All values below are estimates from a machine-learned model of what the named method would give, not calculations or measurements. Some random noise has been added.

For Rh(111) bonded to LiNbO3(11-20) (lithium niobate structure) with S impurities at 3.3e14 cm⁻² in between (remark: this method failed a lab check: a work of adhesion's change between two substrates), the work of adhesion (energy per area to part the interface into relaxed surfaces, leaving the impurity where the energy is lower) expected from ML-predicted r2SCAN+rVV10 is about 0.2 J/m2.
Method: ML-predicted r2SCAN; property: relaxed separation work; structure: the Cr(110)/Si2N2O(010) (sinoite structure) stack with 11.6 N atoms per square nanometre between the layers (remark: not checked against measurements); value: 0.9 J/m².
Applied to TiN(001) on CrB-type VB(111) with P at an areal density of 7.6 nm^-2 trapped beneath the film (remark: not checked against measurements), ML-predicted r2SCAN gives the impurity-modified work of separation as 0.5 J/m2.
In the case of the In(101)/rock salt-type LiF(110) interface with 3.7e14 Si atoms per square centimetre (remark: not checked against measurements), the work of adhesion (energy per area to part the interface into relaxed surfaces, leaving the impurity where the energy is lower) from ML-predicted r2SCAN is 0.5 J/m2.
ML-predicted r2SCAN puts the interfacial work of separation (both surfaces relaxed, impurity retained by the one that binds it more strongly) for the Pb(001)/C40-type TaSi2(11-21) interface after the addition of F at a coverage of 0.60 ML (remark: not checked against measurements) at 0.75 J/m².
The impurity-modified work of separation obtained with ML-predicted r2SCAN for Pt(111) on rutile-type IrO2(110) with F at a dose of 3.8e14 cm^-2 between them (remark: not checked against measurements) is about 0.9 J/m².
